Estimated by a model fitted to DFT

Q: What does estimated DFT-HSE06 give for the Be_In-P_i associate in zinc-blende InP?
A: The binding energy for neutral pair from neutral constituents (positive if bound) is 2.12 eV.

Task: estimate the estimated DFT-HSE06 result for Na on Mg's site next to interstitial F in MgO (Fm-3m).
Answer: binding energy for (Na_Mg-F_i)[-] from Na_Mg[-] + F_i[0] (positive if bound) 0.54 eV

Task: estimate the estimated DFT-HSE06 result for Sr_i diffusion in ZrO2 (P21/c) (monoclinic, doubly positive).
Answer: migration barrier 2.28 eV

Task: estimate the ML-estimated DFT-HSE06 result for the S_C-Se_C associate in diamond (C).
Answer: binding energy for (S_C-Se_C)[-] from S_C[-] + Se_C[0] (positive if bound) 3.16 eV